At the ML-r2SCAN meta-GGA level, amorphous Al47Se35La18 oxide (remark: a learned potential made the glass) shows a per-atom formation energy of -2.65 eV atom⁻¹.